| Formula | Symmetry | Case | Theory | Remark | Result |
|---|---|---|---|---|---|
| BaYHf7CoN11 | P-1 | - | ML-r²SCAN | - | effective mass of electrons 2.25 m0 |
| I7AlF12 | R-3 | - | ML-r²SCAN | without LO-TO splitting | highest optical phonon frequency at Γ 578 1/cm |
| Cmcm V2B3(010) on P-4m2 InGaAs2(100) [zincblende (110)] | - | - | ML-r²SCAN+rVV10 | this method failed a lab check | ideal work of separation 2.69 J m-2 |
| MoMn2WO6 | R3, no. 146 | - | ML-r²SCAN+U | - | G-modulus 61 GPa |
| monolayer PdSe2 on Au(100) | - | - | ML-r²SCAN+rVV10 with HSE06 band edges | this method failed a lab check | Schottky barrier Φn 0.80 eV |
| Ti3SeBr7 | P3, no. 143 | - | ML-HSE | - | predicted band gap Eg 2.14 eV |
| KTl3UO5 | Cm, no. 8 | V_O migration, ion charge: -2, path: the easiest | ML-HSE06 on a learned potential's paths | - | activation barrier for hopping 0.53 eV |
| TlPb3Se4 (131) | Cmmm, no. 65 | - | ML-r²SCAN+rVV10 | - | work function 4.61 eV |